Source of all values: a machine-learned model estimating the named method's output, not calculations or measurements. Some random noise has been added.

What does ML-hybrid DFT (HSE06) give for the E$_b$ (neutral defects, energy cost of separating the pair) of P$_{\mathrm{Sc}}$-Al$_{\mathrm{Sc}}$ in cubic scandium oxide? 0.1 eV.
In this work, the neutral complex binding energy for a vacancy left by a missing W atom with a single Ba atom replacing W as its nearest neighbour in 1L WSe2 at the ML-hybrid DFT (HSE06) level is about 1.54 eV.
Q: What is the ML-DFT (r2SCAN) interfacial work of separation for Au (111) on TaSi2 (10-11) with 6.3e14 atoms/cm² of B where the two meet (remark: not checked against measurements)? A: 1.6 J/m².
For Be on Mo's site next to Nb on Mo's site in 2H-MoS2 (P63/mmc), we find the ML-hybrid DFT (HSE06) Eb for neutral defects (> 0 is attractive) to be 0.3 eV.
